Surrogate-model predictions

[surrogate r2SCAN+rVV10] Ti₃SiC₂(0001)/ZnSe(111)A (remark: this method failed a lab check: work of separation): work of interfacial separation = 2.65 J m-2